monoclinic Fe$_{2}$PtSe$_{9}$ [P2$_{1}$, monoclinic], antisite Pt on the Fe sublattice ($\mathrm{Pt_{Fe}}$) by ML-HSE06 (remark: further charges may be stable) -> transition level above valence band (+1/0) 0.4 eV
AuTaTe5 [Cmcm] by ML-r2SCAN+rVV10 -> bulk modulus 36 GPa